{"formula": "Sr3Nb6In5Ni18", "sg": "Cmcm", "xc": "ML-r2SCAN", "logarithmic derivative of the magnetic moment with respect to volume": 3.70}
{"formula": "Co4Se3SF24", "sg": "P-1", "xc": "ML-r²SCAN+U", "logarithmic derivative of the magnetic moment with respect to volume": -0.03}
{"formula": "V2CoB2", "sg": "Cmmm", "xc": "ML-r2SCAN", "logarithmic derivative of the magnetic moment with respect to volume": 1.78}
{"formula": "NbMn4Zn", "sg": "F-43m", "xc": "ML-r2SCAN", "logarithmic derivative of the magnetic moment with respect to volume": 2.26}
{"formula": "Sc4MoCo5", "sg": "P4/mmm", "xc": "ML-r2SCAN", "logarithmic derivative of the magnetic moment with respect to volume": 1.73}
{"formula": "Ir3TlC", "sg": "Pm-3m", "xc": "ML-r2SCAN", "logarithmic derivative of the magnetic moment with respect to volume": 3.73}
{"formula": "Sc7Al3VPd3Ru6", "sg": "Pnma", "xc": "ML-r2SCAN", "logarithmic derivative of the magnetic moment with respect to volume": 3.68}
{"formula": "TiCrB4", "sg": "Pbam", "xc": "ML-r2SCAN", "logarithmic derivative of the magnetic moment with respect to volume": 4.73}